cubic Rh₁₃Sc₃ (Im-3m, cubic), (310) surface plane by ML-r2SCAN meta-GGA → surface energy σ 2.3 J/m^2
Ti4ZnAl11 (P4mm), (001) surface by ML-r2SCAN meta-GGA → surface energy σ 1.7 J/m^2
monoclinic Fe₂Zn₅N₇ (Cc, monoclinic), (001) surface plane by ML-r2SCAN meta-GGA → surface energy σ 1.1 J/m^2
Cs2Au3Br (P-3m1), (10-10) surface by ML-r2SCAN meta-GGA → surface energy σ 0.3 J/m^2
rhombohedral Hg₄Te₃S (R3m, rhombohedral), (11-20) surface plane by ML-r²SCAN+rVV10 → surface energy σ 0.2 J/m^2
orthorhombic Cs₃AsSe₂S₂ (Pnma, orthorhombic), (011) surface plane by ML-r2SCAN meta-GGA → surface energy σ 0.2 J/m^2
monoclinic Sn₂Cd₂Sb₃As (C2, monoclinic), (111) surface plane by ML-RPBE → surface energy σ 0.3 J/m^2
orthorhombic Sn₉Ni₂Ca₃ (Immm, orthorhombic), (103) surface plane by ML-r²SCAN+rVV10 → surface energy σ 0.7 J/m^2